Predictions of a model fitted to DFT for materials that may not exist.

According to ML-DFT (r2SCAN), a Pt3Sn/Si (110) Schottky junction, with segregated P has an interface energy of -1.1 J/m². According to ML-DFT (r2SCAN), a Cr/InGaP2 (110) Schottky junction has an interface energy of 1.2 J/m². According to ML-DFT (r2SCAN), a V2AlC/GaN (000-1) Schottky junction has an interface energy of -0.1 J/m². At the ML-DFT (r2SCAN) level, a Cu2Sb/α-Ga2O3 (0001) Schottky junction shows an interface energy of 1.2 J/m². According to ML-DFT (r2SCAN), ScGa on SiGe(110) has an interface energy of -0.1 J/m². At the ML-DFT (r2SCAN) level, a V3Pd/O-terminated diamond (111) Schottky junction shows an interface energy of -5.1 J/m². At the ML-DFT (r2SCAN) level, a LuSi/CdSe (000-1) Schottky junction shows an interface energy of -1.1 J/m². At the ML-DFT (r2SCAN) level, ZrPd3 on GaN(000-1) shows an interface energy of 1.5 J/m².